Estimates, from a fitted model

# ML-estimated enthalpy of formation ΔH_f [eV/at.]; ML-estimated atomic volume [Å³]
AsLi5O5, -2.16, 9.76
Cd-Bi compound CdBi, 0.01, 30.1
CaLi4MoO6 (calcium lithium molybdenum oxide), -2.45, 9.66
SrCe0.93Y0.07O2.975 (strontium cerium yttrium oxide), -3.54, 15.63
Cs2Hf0.99Re0.01Cl6 (cesium hafnium rhenium chloride), -2.32, 31.1
CuIrF6 (copper iridium fluoride), -1.64, 12.46
Nd2 O13 Te5, -1.89, 15.32
Sr9Sn3N2 (strontium tin nitride), -0.74, 31.0
TbCo2Re2O11 (terbium cobalt rhenium oxide), -1.98, 13.60
Na-Cu-Ir compound Na2Cu2Ir, 0.08, 17.98
Rb1.88Cs0.12TeBr6, -1.17, 35.1
Zr-In-Zn compound ZrIn0.4Zn2.6, -0.38, 17.16
Sr3InN3 (P21/c), -0.70, 20.0
Tb2Ga6Zn, -0.53, 19.02
Cs2La3Mg2Cl15, -2.56, 29.2
P2 Te3, 0.04, 27.5
Cs1.8Rb0.2CO3, -1.95, 20.8
Si0.1Ti0.9O2, -3.25, 11.12
V-Zn compound VZn (Pm-3m), -0.06, 14.03
Pr2W3O12, -2.74, 14.64
Mn-Zn compound MnZn4, -0.08, 14.77
K3RuN7 (potassium ruthenium nitride), -0.01, 17.51
Ag3Mn3InN4 (silver manganese indium nitride), -0.10, 13.35
Hf4Si3, -0.88, 17.68
NiO6 (nickel oxide) (Pnma), -0.24, 12.69
As1 O10 Sc5, -3.43, 11.55
Cl6 H8 N2 Pb1, -0.71, 15.38
Fe2S3, -0.54, 15.86
Ir0.73Bi0.27O2 (iridium bismuth oxide), -0.88, 11.89
NaHoI4 (sodium holmium iodide), -1.53, 40.2
AgS2, -0.09, 19.64
LaSi3, -0.51, 19.57